{"compound": "P-6m2 TaN(10-10) on Pnnm PtO2(110)", "method": "ML-r2SCAN+rVV10 with HSE06 band edges", "remark": "this method failed a lab check", "electron barrier [eV]": 0.8}
{"compound": "Na7V5Te6S8", "space_group": "R3, no. 146", "method": "ML-r2SCAN and r2SCAN+rVV10", "static dielectric constant": 12}